formula & theory & remark & result \\
\hline
Zn0.6875Cd0.3125Se/Hg0.6875Zn0.3125S0.75Se0.25 on GaSb(001) & ML-HSE06 + SOC & this method failed a lab check & CBM of Hg$_{0.6875}$Zn$_{0.3125}$S$_{0.75}$Se$_{0.25}$ relative to Zn$_{0.6875}$Cd$_{0.3125}$Se -0.90 eV \\
Al0.25Ga0.75As0.625P0.375/In0.4375Ga0.5625As on In0.3125Al0.6875As(001) & ML-HSE06 + SOC & this method failed a lab check & CBM of In$_{0.4375}$Ga$_{0.5625}$As relative to Al$_{0.25}$Ga$_{0.75}$As$_{0.625}$P$_{0.375}$ -0.60 eV \\
interface of CdZnO (Cd content 25%) with AlGaN (Al content 31.25%) (substrate: ZnO(0001)) & ML-HSE06 + SOC & this method failed a lab check & CBM of Al$_{0.3125}$Ga$_{0.6875}$N relative to Cd$_{0.25}$Zn$_{0.75}$O 1.20 eV \\
interface of Ge with ZnSSe (Se content 87.5%) (substrate: AlAs(001)) & ML-HSE06 + SOC & this method failed a lab check & CBM of ZnS$_{0.125}$Se$_{0.875}$ relative to Ge 0.10 eV \\